Estimated by a model fitted to DFT

| Formula | System | Method | E_B (neutral) [eV] |
|---|---|---|---|
| 3C-GaP | Ca_Ga-Mg_Ga pair | surrogate HSE06 | 0.1 |